At the ML-r²SCAN level, GaRu₅Sc₄ (P4/mmm) shows an interband ε2 at 2 eV of 7.9.

According to ML-r²SCAN, Mn₄P₂V (P4₂/mnm) has an interband ε2 at 2 eV of 24.6.

At the ML-r2SCAN+rVV10 level, Al₃MnNi₄ (R3̄m) shows an interband ε2 at 2 eV of 12.2.

According to ML-r²SCAN, Ba₂Ca₂Co₃In₉La₂₅ (P2₁/m) has an interband ε2 at 2 eV of 20.1.

At the ML-r²SCAN level, AlCa₂Pd₂ (Fdd2) shows an interband ε2 at 2 eV of 9.7.

According to ML-r²SCAN, BeMn₃ (Cmcm) has an interband ε2 at 2 eV of 21.2.

At the ML-r²SCAN level, Ca₂Rh₉Y (R3̄m) shows an interband ε2 at 2 eV of 25.3.

At the ML-r²SCAN level, Ge₂MgNi₃ (P6₃/mmc) shows an interband ε2 at 2 eV of 13.6.